Machine-learning estimates, not calculations

[ML-predicted r²SCAN+rVV10] ScRh3 (110) (Pm-3m) covered by Pt (100) (Fm-3m): interfacial work of separation = 4.74 J m⁻²
[ML-predicted r²SCAN+rVV10] PdF4 (100) (Fdd2) covered by Rb2S (111) (Fm-3m): interfacial work of separation = 2.07 J m⁻²
[ML-predicted r²SCAN+rVV10] P63/mmc PtSn(10-10) on Fm-3m Li2S(111) (remark: this method failed a lab check: work of separation): interfacial work of separation = 0.49 J m⁻²
[ML-predicted r²SCAN+rVV10] FeNi (101) (P4/mmm) covered by Ti8C5 (01-12) (R-3m): interfacial work of separation = 3.5 J m⁻²
[ML-predicted r²SCAN+rVV10] ZnS (110) (F-43m) covered by W2C (010) (Pbcn) (remark: this method failed a lab check: work of separation): interfacial work of separation = 2.15 J m⁻²
[ML-predicted r²SCAN+rVV10] W5Si3-type Mo5Si3 (101) covered by Na (110) (remark: this method has passed no lab check, and failed one on pairs that react): interfacial work of separation = 1.52 J m⁻²
[ML-predicted r²SCAN+rVV10] Ga2O3 (01-12) (R-3c) covered by Ba3SnO (110) (Pm-3m) (remark: this method failed a lab check: work of separation): interfacial work of separation = 1.33 J m⁻²
[ML-predicted r²SCAN+rVV10] Pm-3m YAg(110) on Fm-3m Co2MnGe(111): interfacial work of separation = 3.6 J m⁻²
[ML-predicted r²SCAN+rVV10] K2Te (111) (Fm-3m) covered by Ba2ZnN2 (001) (I4/mmm): interfacial work of separation = 0.37 J m⁻²
[ML-predicted r²SCAN+rVV10] AgScSe2 (10-12) (P-3m1) covered by Fe (110) (Im-3m) (remark: this method failed a lab check: work of separation): interfacial work of separation = 1.86 J m⁻²
[ML-predicted r²SCAN+rVV10] NdGaO3 (001) (Pnma) covered by Ga2AsP (100) (P-4m2) [zincblende (110)]: interfacial work of separation = 1.51 J m⁻²
[ML-predicted r²SCAN+rVV10] Mo2N (100) (I41/amd) covered by Nb3B2 (100) (P4/mbm): interfacial work of separation = 4.41 J m⁻²
[ML-predicted r²SCAN+rVV10] Ir(111) on Al-ended Ta2AlC(0001) (211 MAX structure) (remark: this method has passed no lab check, and failed one on pairs that react): interfacial work of separation = 5.02 J m⁻²
[ML-predicted r²SCAN+rVV10] Lu2WO6 (100) (P2/c) covered by PrCd (100) (Pm-3m) (remark: this method failed a lab check: work of separation): interfacial work of separation = 2.14 J m⁻²
[ML-predicted r²SCAN+rVV10] NiSi (111) (Pnma) covered by ScGe (001) (Cmcm): interfacial work of separation = 2.63 J m⁻²
[ML-predicted r²SCAN+rVV10] Pd (110) (Fm-3m) covered by SrTl (100) (Pm-3m): interfacial work of separation = 3.47 J m⁻²
[ML-predicted r²SCAN+rVV10] YGe (111) (Cmcm) covered by Li (100) (Im-3m): interfacial work of separation = 1.28 J m⁻²
[ML-predicted r²SCAN+rVV10] I4/mmm La2BiO2(103) on P63/mmc Ti2AlC(0001): interfacial work of separation = 2.62 J m⁻²
[ML-predicted r²SCAN+rVV10] P6/mmm HfB2(10-11) on Pnma Ir2Si(001): interfacial work of separation = 4 J m⁻²
[ML-predicted r²SCAN+rVV10] Tb (0001) (P63/mmc) covered by K (100) (Im-3m): interfacial work of separation = 0.53 J m⁻²
[ML-predicted r²SCAN+rVV10] Cu2GeSe3 (010) (Cc) covered by Ti2AlC (0001) (P63/mmc) (remark: this method failed a lab check: work of separation): interfacial work of separation = 3.45 J m⁻²
[ML-predicted r²SCAN+rVV10] Mo3B2 (201) (P4/mbm) covered by Cu2GeTe3 (010) (Imm2): interfacial work of separation = 2.22 J m⁻²
[ML-predicted r²SCAN+rVV10] Pm-3m FeRh(100) on P63/mmc Ti2InN(0001): interfacial work of separation = 4.3 J m⁻²
[ML-predicted r²SCAN+rVV10] CaI2 (0001) (P-3m1) covered by Lu (0001) (P63/mmc) (remark: this method failed a lab check: work of separation): interfacial work of separation = 0.3 J m⁻²